Wherever a method is named below, the value is a machine-learned estimate of what it would give, not a calculation or measurement. Some random noise has been added.

The estimated HSE data give the sequential binding energy (energy with which the preformed neutral cluster holds one further neutral interstitial) for a single Ag interstitial trapped by a vacancy whose nearest neighbours include four Se in Si-I as 1.7 eV.
For a system consisting of the defect in germanium made by adding the Hf interstitial to a vacancy with one P on neighbouring lattice sites, the estimated HSE interstitial detachment energy (cost of moving the added interstitial far from the cluster, all species neutral) is 3.5 eV.
The entry for the (Ca(Si) + Zn(Si)) complex in diamond cubic Si (Fd-3m, cubic) records the estimated HSE binding energy (> 0 is attractive) for neutral defects as 1.7 eV.
The estimated HSE prediction for the E_bind for neutral pair from neutral constituents (> 0 is attractive) of a Co substitutional neighboring a Nb substitutional in Si is 2.39 eV.
For a nearest-neighbor Pt_Si–Cu_Ge pair in zinc-blende Si0.5Ge0.5 (No. 216, modeled as an ordered alloy), the Eb (positive means attraction) for neutral defects at the estimated HSE level of theory is about 0.6 eV.
Q: What is the estimated HSE incremental interstitial binding energy for a monovacancy with two C substituted in its first shell in diamond cubic Si (Fd-3m) with an extra Ti atom between lattice sites attached (remark: all defects neutral)? A: about 4.5 eV.
[estimated HSE] The binding energy (positive if they attract) (between neutral defects) for a pair made of gallium at a substitutional site and sulfur at an interstitial site in Ge (germanium) is 0.59 eV.
